Surrogate-model predictions

Im-3m Li(100) on Pnma Ni2Ge(001) by ML-estimated r2SCAN+rVV10 → interface separation energy 2.5 J/m^2
film of Pd$_{13}$Te$_{3}$(111) [Fd$\bar{3}$m] on Be(0001) [P6$_{3}$/mmc] by ML-estimated r2SCAN+rVV10 → interface separation energy 3.4 J/m^2
film of Fe$_{4}$N(100) [Pm$\bar{3}$m] on Ti$_{5}$Te$_{4}$(110) [I4/m] by ML-estimated r2SCAN+rVV10 → interface separation energy 2.1 J/m^2
film of ZnSnSb$_{2}$(100) [I$\bar{4}$2d] on CdZnTe$_{2}$(001) [P$\bar{4}$m2] [zincblende (100)] by ML-estimated r2SCAN+rVV10 → interface separation energy 0.5 J/m^2
film of LaRu$_{2}$(110) [Fd$\bar{3}$m] on Sr$_{2}$GeSe$_{4}$(100) [Ama2] by ML-estimated r2SCAN+rVV10 (remark: this method failed a lab check: work of separation) → interface separation energy 1.8 J/m^2
film of Ni$_{3}$Sn$_{4}$(20$\bar{1}$) [C2/m] on RuAl(100) [Pm$\bar{3}$m] by ML-estimated r2SCAN+rVV10 → interface separation energy 3.9 J/m^2
Al3Sc(111) on Ti-ended Ti2GaC(0001) (211 MAX structure) by ML-estimated r2SCAN+rVV10 (remark: this method has passed no lab check, and failed one on pairs that react) → work of interfacial separation per unit area 3.7 J/m^2
film of PtSi(011) [Pnma] on Ta$_{2}$C(0001) [P$\bar{3}$m1] by ML-estimated r2SCAN+rVV10 → interface separation energy 3.9 J/m^2